Estimated by a model fitted to DFT

formula & theory & remark & separation work [J/m²] \\
\hline
rock salt-type VN (001) covered by Zr (0001) & ML-estimated r²SCAN+rVV10 & this method has passed no lab check, and failed one on pairs that react & 3.56 \\